Surrogate-model predictions

Mg on Al's site next to Y on Al's site in rhombohedral LaAlO3 (R-3c) was studied in surrogate DFT-HSE06, where its E_bind for Mg_Al (q = 0) + Y_Al (q = +1) ⇌ (Mg_Al-Y_Al) (q = +1) (> 0 is attractive) equals 0.38 eV.
Fe on Al's site next to Zn on Al's site in wurtzite AlN (P63mc) was studied in estimated DFT-HSE06 (remark: shallow levels aren't counted), where its (0/-) acceptor level above the valence band equals 1.15 eV.
Within surrogate DFT-HSE06, the (H_i + O_i) complex in GaAs (gallium(III) arsenide) is found to have an E_bind for Fermi energy at the valence band edge (> 0 is attractive) of 0.46 eV.
V_O-mediated N_O diffusion in rhombohedral lithium tantalate (charge state -1) was studied in estimated DFT-HSE06, where its migration barrier equals 3.49 eV.